Estimated by a model fitted to DFT

Crystal, Method, Remark, Work per unit area to separate the interface into two free surfaces [J/m^2]
hexagonal Co(101̄0) grown on BaZnF₄(110), surrogate r2SCAN+rVV10, this method failed a lab check: work of separation, 0.86
R-3m PtCoO2(0001) on Pca21 ZrO2(100), surrogate r2SCAN+rVV10, this method failed a lab check: work of separation, 2.84